Estimates for ideal, clean interfaces

[surrogate r2SCAN+rVV10] ThRh3(110) [Pm-3m]/ZnS(100) [F-43m] (remark: this method failed a lab check: work of separation): ideal work of separation = 2.24 J/m^2
[surrogate r2SCAN+rVV10] WS2(0001) [P63/mmc]/Rb2Se(110) [Fm-3m]: ideal work of separation = 0.3 J/m^2